Task: estimate the ML-r2SCAN result for trigonal In12Cu5Pd2Au5 (space group No. 156).
Answer: free-carrier plasma frequency 6.1 eV

Q: What does ML-r2SCAN give for the (100) tetragonal Na2ZnGeTe4 surface (space group No. 82)?
A: The ionisation energy is 5.5 eV.

Task: estimate the ML-r2SCAN+rVV10 result for triclinic C14H6Cd2N2NiSe10 (space group No. 2).
Answer: hole effective mass mh* 4 mₑ

Task: estimate the ML-HSE06 result for the Ni_Mg defect in B1 magnesium oxide (remark: further charges may be stable).
Answer: (+/0) donor level above the valence band 1.1 eV